Estimates from a network trained on simulations for real and hypothetical materials.

crystal, symmetry, case, method, remark, transition level above valence band (+1/0) [eV]
TiO2, "P2_1/c, monoclinic", Nb substitutional on Ti (Nb_Ti), ML-hybrid DFT (HSE06), further charges may be stable, 3.3
gurimite (Ba3(VO4)2), -, Y substitutional on Ba (Y_Ba), ML-r²SCAN with HSE06 band edges, further charges may be stable, 4.3
Bi2Ge2O7, Fd-3m, Ge on Bi's site, ML-hybrid DFT (HSE06), further charges may be stable, 2.3
Y3BiO7, P-1, Ir on Bi's site, ML-hybrid DFT (HSE06), further charges may be stable, 1.1
SrMgP3O2N5, "P2_1/c, monoclinic", Te substitutional on N (Te_N), ML-DD-RSH-CAM, further charges may be stable, 4.4
C15H18N4O3, "P2_1, monoclinic", Nb substitutional on O (Nb_O), ML-hybrid DFT (HSE06), further charges may be stable, 1.7
TbTeF, "P4/nmm, tetragonal", F on the Te site (F_Te), ML-r²SCAN with HSE06 band edges, further charges may be stable; 4f levels left out, 1.3
Ba2B4Se13, "P2_1/c, monoclinic", Bi substitutional on Se (Bi_Se), ML-DD-RSH-CAM, further charges may be stable, 0.9
Cu2B2SeS3, "C2, monoclinic", Ru substitutional on Cu (Ru_Cu), ML-r²SCAN with HSE06 band edges, further charges may be stable, 0.8
Cs3GeTeS3, "C2/m, monoclinic", Cs on the Ge site (Cs_Ge), ML-r²SCAN+rVV10 with HSE06 band edges, further charges may be stable, 0.6
Ag2CdPbSeS3, "Cm, monoclinic", Y substitutional on Ag (Y_Ag), ML-r²SCAN+rVV10 with HSE06 band edges, further charges may be stable, 0.6
KCu2NbS4, "Ama2, orthorhombic", N substitutional on S (N_S), ML-hybrid DFT (HSE06), further charges may be stable, 0.2
InGa3N4, Pmn21, interstitial Ga, ML-hybrid DFT (HSE06), further charges may be stable, 2.4
Ca3SnGe2O9, "P2_1/c, monoclinic", vacancy on the O sublattice (V_O), ML-DD-RSH-CAM, further charges may be stable, 4.3
TeS2, "C2, monoclinic", Fe substitutional on S (Fe_S), ML-hybrid DFT (HSE06), further charges may be stable, 0.3
LaV2O6(IO3), "Pbcm, orthorhombic", Zr substitutional on La (Zr_La), ML-r²SCAN with HSE06 band edges, further charges may be stable, 2.9